Wherever a method is named below, the value is a machine-learned estimate of what it would give, not a calculation or measurement. Some random noise has been added.

Checked the ML-r2SCAN interfacial segregation energy for interstitial S at the TaPt₃/Si(110) interface (remark: an idealized interface) and got -1.57 eV.
In the case of the W_i defect placed at the Zr₆FeAl₂ (relaxed from COD 8104156)-on-Si(100) interface (remark: an idealized interface), the segregation energy (energy change on moving the dopant from inside the semiconductor to its most stable interface site) from ML-r2SCAN is -1.8 eV.
Question: For Yb₃Si₅ on Ge(100) with the Bi-on-Ge substitution at the interface (remark: an idealized interface), what is the interfacial dopant segregation energy in ML-r2SCAN? Answer: -1.68 eV.
The best-site segregation energy obtained with ML-r2SCAN for the Na interstitial placed at the Au-on-Ge(111) interface (remark: an idealized interface) is -0.77 eV.
We report the ML-r2SCAN segregation energy (negative when the best interface site is more stable than a site inside the semiconductor) for an extra F atom between lattice sites at the buried interface of amorphous SiO₁.₂₂N₀.₅₂-covered Si(100) (remark: an idealized interface; a learned potential made the glass) as -3.1 eV.
The short answer is that the ML-r2SCAN interfacial segregation energy (energy at the preferred interface site, taking the semiconductor interior as zero) for one Mn atom in an interstitial position at the junction of YGe (CrB type) and Si(110) (remark: an idealized interface) is -3.0 eV.
Using ML-r2SCAN, we find that the minimum segregation energy (interface minus semiconductor interior, at the most favourable site) for substitutional Be on the Si site at the interface between NbGe₂ and Si(111) (remark: an idealized interface) is -1.6 eV.
Based on ML-r2SCAN, the dopant segregation energy (best interface site relative to the semiconductor interior, negative if the interface is preferred) for substitutional Sn at the boundary between Ge(110) and a film of In (remark: an idealized interface) is estimated at -0.50 eV.
What does ML-r2SCAN give for the segregation energy (best interface site versus semiconductor bulk, negative values favour pile-up) of Co at an interstitial site at the interface that Si(100) forms with W (remark: an idealized interface)? -2.38 eV.
With ML-r2SCAN, the bulk-to-interface segregation energy for a single Ni interstitial at the boundary between Si(100) and a film of La (remark: an idealized interface) is about -1.46 eV.
